Neither calculated nor measured, every value below is a machine-learned model's estimate of what the named method would find. Some random noise has been added.

The predicted binding energy (neutral pair relative to its separate neutral parts, positive if bound) for a single Bi atom replacing Zr in the first coordination shell of the H interstitial in monoclinic ZrO2, using estimated HSE06, is about 1.80 eV.
The estimated r2SCAN result for the relaxed work of separation (impurity left on the energetically preferred surface) of the interface between Zr(0001) and Hf-ended HfB2(0001) (aluminium diboride structure) containing 3.4 atoms/nm² of O (remark: not checked against measurements) is 3.6 J/m2.
Within the estimated HSE06 approximation, the binding energy (neutral pair relative to its separate neutral parts, positive if bound) for a pair of adjacent defects in germanium comprising an extra Nb atom between lattice sites and La substituting for Ge takes the value 2.4 eV.
The estimated HSE06 data give the neutral-pair binding energy (positive when the pair is more stable than its separate neutral parts) for the W interstitial and Ca on the Si sublattice in adjacent positions in the SiGe lattice as 1.8 eV.
The estimated r2SCAN result for the segregation energy per dopant atom of the W_i defect located at the Si(110)/PdSi boundary (remark: an idealized interface) is -1.58 eV.
Estimated HSE06 neutral-pair binding energy for Cu at a site normally held by Si as a nearest neighbour of an interstitial N atom in silicon: 1.5 eV.
We consider the Y2In/Si(111) interface with the Cl_i defect (remark: an idealized interface), for which the estimated r2SCAN interfacial segregation energy (energy at the preferred interface site, taking the semiconductor interior as zero) is -4.5 eV.
The estimated r2SCAN data give the minimum segregation energy (interface minus semiconductor interior, at the most favourable site) for an interface between ZrGe and SiGe(110) containing an extra S atom between lattice sites (remark: an idealized interface) as -3.04 eV.
Our estimated r2SCAN+rVV10 estimate of the impurity-modified work of separation for an interface holding an amount of Mn equivalent to 1.12 ML between Pb(001) and Ta-ended TaB2(0001) (aluminium diboride structure) (remark: this method has passed no lab check, and failed one on pairs that react) is 3.06 J/m2.
We report the estimated HSE06 pair binding energy for Cr at a site normally held by Ga with the Te_O substitutional defect as its nearest neighbour in Ga2O3 (remark: all defects neutral) as 0.2 eV.
Entry for Pt(001) on paratellurite-type TeO2(101) with B impurities at 8.5e14 cm⁻² where the two meet (remark: this method failed a lab check: a work of adhesion's change between two substrates): estimated r2SCAN+rVV10 relaxed interfacial work of separation = 1.7 J/m2.
The interstitial trapping energy for a cluster of two Mg substituted next to a vacancy in Si (Fd-3m) with one Ni atom in an interstitial position attached (remark: all defects neutral), according to estimated HSE06, is 1.64 eV.
Note on Pd at an interstitial site and substitutional Sr on the Zn site in adjacent positions in the ZnSe lattice: defect binding energy (pair and separate parts all uncharged, positive means bound) with estimated HSE06 is 0.6 eV.
Based on estimated r2SCAN+rVV10, the relaxed adhesion energy (work per area to split the interface, minimized over which surface keeps the impurity) for the Pb(111)/B-ended aluminium diboride-type VB2(0001) interface after the addition of 2.9 atoms of Cr per square nanometre (remark: this method has passed no lab check, and failed one on pairs that react) is estimated at about 2.0 J/m2.
